Y3Ag3SbTe8 [#166] was studied in ML-r2SCAN, where its energy of the lowest plasmon mode equals 14.6 eV.
Within ML-r2SCAN, Ca3La3Hf2 [#2] is found to have an energy of the lowest plasmon mode of 10.5 eV.
Mg4Cu2Ga5 [#10] was studied in ML-r2SCAN, where its energy of the lowest plasmon mode equals 13.2 eV.
Within ML-r2SCAN, BaNi2Cu2 [P4/nmm] is found to have an energy of the lowest plasmon mode of 8.8 eV.
HfPd4P2 [#136] was studied in ML-r2SCAN, where its energy of the lowest plasmon mode equals 18.1 eV.
Within ML-r2SCAN, CrTa6C3S6 [#12] is found to have an energy of the lowest plasmon mode of 22.9 eV.
Within ML-r2SCAN, V6InCo [#65] is found to have an energy of the lowest plasmon mode of 17.4 eV.
Sr2InTc [Cmcm] was studied in ML-r2SCAN+rVV10, where its energy of the lowest plasmon mode equals 9.7 eV.
Within ML-r2SCAN, Ti2AlRh3 [P-4] is found to have an energy of the lowest plasmon mode of 14.4 eV.
Ru5MoCo4 [#123] was studied in ML-r2SCAN, where its energy of the lowest plasmon mode equals 11.4 eV.
Sr2MgPd4Si3 [#115] was studied in ML-r2SCAN, where its energy of the lowest plasmon mode equals 13.4 eV.
Within ML-r2SCAN, Sc5InGe2 [I4/mcm] is found to have an energy of the lowest plasmon mode of 14.4 eV.
Within ML-r2SCAN, Y3Si5 [#63] is found to have an energy of the lowest plasmon mode of 16.1 eV.
Within ML-r2SCAN, CaAg2Pd2Ge2 [#166] is found to have an energy of the lowest plasmon mode of 11.9 eV.
Within ML-r2SCAN, Er2In4Zn3Al [P-4m2] is found to have an energy of the lowest plasmon mode of 12.6 eV.
Tm2Cu6B [#166] was studied in ML-r2SCAN, where its energy of the lowest plasmon mode equals 13.8 eV.
Sc3Ni4Si4 [#217] was studied in ML-r2SCAN, where its energy of the lowest plasmon mode equals 17.3 eV.
La2RuAg [#10] was studied in ML-r2SCAN, where its energy of the lowest plasmon mode equals 10.9 eV.
Within ML-r2SCAN, GdGaSn2 [#123] is found to have an energy of the lowest plasmon mode of 14.0 eV.
Ce5In2Bi6 [#55] was studied in ML-r2SCAN+rVV10, where its energy of the lowest plasmon mode equals 12.9 eV.
Within ML-r2SCAN, ScHf4Cu5 [#123] is found to have an energy of the lowest plasmon mode of 14.5 eV.
Within ML-r2SCAN, In2NiAg12Bi5Pt2 [#123] is found to have an energy of the lowest plasmon mode of 10.5 eV.
Within ML-r2SCAN, Ti2Zn3CuNi2 [#156] is found to have an energy of the lowest plasmon mode of 14.3 eV.
Sr48Al3Zn2 [#12] was studied in ML-r2SCAN, where its energy of the lowest plasmon mode equals 6.1 eV.
Ag2MgAlTe4 [#121] was studied in ML-r2SCAN+rVV10, where its energy of the lowest plasmon mode equals 10.8 eV.
Sn2AsAl [#166] was studied in ML-r2SCAN, where its energy of the lowest plasmon mode equals 14.8 eV.
Hf2N2Te [P-3m1] was studied in ML-r2SCAN+rVV10, where its energy of the lowest plasmon mode equals 14.6 eV.
Li4La2Mg4Cu3Ag3 [#164] was studied in ML-r2SCAN, where its energy of the lowest plasmon mode equals 10.5 eV.
Within ML-r2SCAN, HfZr2Rh [#123] is found to have an energy of the lowest plasmon mode of 13.7 eV.
La10InC2S7 [#4] was studied in ML-r2SCAN, where its energy of the lowest plasmon mode equals 12.1 eV.
Within ML-r2SCAN, Zn15SiMo9Au6 [#42] is found to have an energy of the lowest plasmon mode of 15.3 eV.
CaAg10Cu2 [#69] was studied in ML-r2SCAN, where its energy of the lowest plasmon mode equals 6.5 eV.